# Estimates from a network trained on simulations for possibly hypothetical materials (not simulated directly)

crystal	symmetry	functional	result
interface of Ga0.5625In0.4375P with In0.125Al0.5625Ga0.3125As, strained to In0.4375Al0.5625P (001)	-	ML-HSE06 + SOC	estimated band gap of In0.125Al0.5625Ga0.3125As 1.89 eV
Ca3In2O6	#26	ML-r²SCAN	largest piezoelectric shear constant d 8.3 pC/N